Machine-learning estimates for real and hypothetical materials:

| compound | space group | theory | remark | result |
|---|---|---|---|---|
| amorphous HfO2/crystalline Ta3HfN4 interface | - | ML-DFT-r2SCAN | a learned potential made the glass; this method failed a lab check | effective work function 4.45 eV |
| interface of InxGa1−xAs (x = 0.125) with CdS, strained to MgSe0.9375Te0.0625 (001) | - | ML-HSE06 with spin–orbit coupling | this method failed a lab check | conduction band offset ΔEc (positive if lower in the first layer) -0.03 eV |
| Ag(111)/trigonal boria-type B2O3(01−11) stack | - | ML-r2SCAN+rVV10 with HSE06 band edges | - | φBn 2.96 eV |
| MgMnCr4O8 | F-43m | ML-r2SCAN and HSE06 | - | optical dielectric constant 4.22 |